the Ti2BAs (151) surface (Cmcm) was studied in ML-r2SCAN, where its work function φ equals 4.1 eV.

Sr2IrZn6 (P-3m1) was studied in ML-r2SCAN, where its shear elastic modulus equals 21 GPa.

Within ML-r2SCAN+rVV10 with HSE06 band edges, monolayer PtTe2 on Rh(100) (remark: this method failed a lab check) is found to have a ΦBn of 1.0 eV.

orthorhombic CuTe (001) on rhombohedral CuGaO2 (01-12) was studied in ML-r2SCAN+rVV10 with HSE06 band edges (remark: this method failed a lab check), where its ΦBn equals 1.4 eV.

Within ML-HSE06+SOC, Ge0.9375Sn0.0625/Si0.15625Ge0.84375 on Si(001) (remark: this method failed a lab check) is found to have an electron barrier from Ge0.9375Sn0.0625 into Si0.15625Ge0.84375 of 0.0 eV.

Within ML-r2SCAN, BaTc2O8 (P-3m1) is found to have an E_form of -2.0 eV/atom.

Within ML-r2SCAN, the ordered BeSe0.5S0.5 (112) surface (P-4m2) is found to have an IP of 6.4 eV.

the Ga2AsSb (001)–Pt3Pb interface was studied in ML-r2SCAN, where its energy per unit interface area equals -0.6 J/m².

Within ML-r2SCAN, the CaZr2Ru2O6(BO3)2 (0001) surface (R-3) is found to have an IP of 4.0 eV.

Within ML-GW (G0W0@r2SCAN), NaAl2(FrO4)2F·4H2O (Pba2) is found to have an estimated bandgap energy of 6.8 eV.

Within ML-r2SCAN, Zr2IrGa8 (P4/mmm) is found to have an E_form of -0.5 eV/atom.

CaPtZn2Rh (P4/mmm) was studied in ML-r2SCAN, where its bare plasma frequency ωpl equals 4.7 eV.